Machine-learning estimates, not calculations

4H-SiC, Cl_Si-F_C pair; ML-HSE; binding energy (isolated defects minus complex) for (Cl_Si–F_C) (q = +2) formed from Cl_Si (q = +1) + F_C (q = +1) 2.29 eV